Task: estimate the ML-HSE result for a N_Se center in orthorhombic Mn1 Na2 Se2 in #36 (remark: further charges may be stable).
Answer: (0/−1) defect level above the top of the valence band 1.14 eV

Q: What does ML-r2SCAN with HSE06 band edges give for In on Pb's site in PbSn3O8 in C2/c (remark: further charges may be stable)?
A: The (0/−1) defect level above the top of the valence band is 0.92 eV.

Task: estimate the ML-HSE result for a N_O center in tetragonal Ca2 Ge1 O4 in #139 (remark: further charges may be stable).
Answer: (0/−1) defect level above the top of the valence band 1.93 eV

Q: What does ML-r2SCAN+rVV10 with HSE06 band edges give for a Ga_Bi center in orthorhombic Bi1 Ga1 S3 in #62 (remark: further charges may be stable)?
A: The (0/−1) defect level above the top of the valence band is 1.96 eV.

Task: estimate the ML-HSE result for a F_O center in cubic Cu2 O1 in #224 (remark: further charges may be stable).
Answer: (0/−1) defect level above the top of the valence band 0.92 eV

Q: What does ML-r2SCAN with HSE06 band edges give for Mn vacancy in CaMnBeP2 in P3m1 (remark: further charges may be stable)?
A: The (0/−1) defect level above the top of the valence band is 0.25 eV.

Q: What does ML-r2SCAN with HSE06 band edges give for a N_Sb center in cubic Ni1 Sb1 Sc1 in #216 (remark: further charges may be stable)?
A: The (0/−1) defect level above the top of the valence band is 0.13 eV.

Q: What does ML-HSE give for a V_Sr center in orthorhombic Sb6 Sr2 Th3 Zn1 in #42 (remark: further charges may be stable)?
A: The (0/−1) defect level above the top of the valence band is 0.05 eV.